compound & symmetry & case & theory & remark & result \\
\hline
amorphous Sn68Al32 oxide & - & - & ML-r2SCAN+rVV10 & a learned potential made the glass & modulus of elasticity in tension 143 GPa \\
Ra2Ta5O9(210) surface & P4/mmm, No. 123 & - & ML-r²SCAN & - & vacuum work function 2.6 eV \\
KAl(NH2)4(001) surface & P4/n, No. 85 & from the bulk band edges & ML-HSE06 & - & ionisation energy 5.2 eV \\
Zn(0001) on TiO2-ended SrTiO3(001) (cubic perovskite structure) & - & - & ML-r2SCAN+rVV10 with HSE06 band edges & - & Schottky barrier Φ_n 0.2 eV \\
Fm-3m TaN(100) on P-3m1 Nd2O2Se(0001) & - & - & ML-r2SCAN+rVV10 with HSE06 band edges & this method failed a lab check; 4f levels left out & Schottky barrier Φ_n 0.6 eV \\
Re2BC & P-3m1, No. 164 & - & ML-r2SCAN, quasi-harmonic to first order & - & mean linear thermal expansion coefficient at 300 K from r2SCAN 4 ppm/°C \\
Na3Sb5TeSe8 & C2, No. 5 & - & ML-r2SCAN+rVV10 & - & predicted E_gap 0.9 eV \\
GaAs0.25Sb0.75/Hg0.125Zn0.3125Mg0.5625S0.125Se0.875 heterojunction on a (001) InP substrate & - & - & ML-HSE06 + SOC & this method failed a lab check & VBO (GaAs0.25Sb0.75 − Hg0.125Zn0.3125Mg0.5625S0.125Se0.875) 1.9 eV \\